Estimates, from a fitted model

# ML-estimated volume per atom [Å³]; ML-estimated incompressibility [gigapascals]
Ag2C4H10NO7V2: 10.15 26.7
Mn2Nd: 19.20 63
Ti0.7Si0.3O2: 11.23 161
Al5As3Te3: 26.3 49.2
Zn3Nb2Te5S3: 26.1 32.0
SmCuPO: 15.40 120
RbHPdOF4: 14.94 20.5
triclinic TlV4Sb2O2 (No. 2): 16.36 78
Ni3CaK4F12: 13.83 68
Bi4Al3TbO12: 13.08 106
Ca3Tl6Pd3Au: 23.0 61
AlNi2La2: 21.3 63
BCl6C6BrO2: 19.76 9.1
tetragonal MgSi3 (No. 139): 17.92 75
PbEuO3: 14.96 128
VSrIO3: 18.52 47.1
TaK3S4O16: 14.57 23.8
orthorhombic MgSb2H2Cl14 (No. 62): 26.5 9.2
Na2Co3H6S3O16: 10.14 50
MnP2S4N4F24: 15.07 11.0
Nb2AsN: 13.89 226
BaO4SrTi: 15.74 86
Br3DyNd3O: 27.2 44.2
W6Mn3O11: 12.02 182
AlMg4CsP2O11: 12.77 84
InCsTe2O6: 17.81 35.3
IPH21C6N3: 9.95 10.7
Os2Br8O: 28.3 14.1
BaSeCaP2O9: 13.88 59
MoCs2I6: 41.7 11.8
Na2.4Li0.6SiH5O6: 9.89 37.6
C23H27Si0.92Ge0.08: 9.91 8.8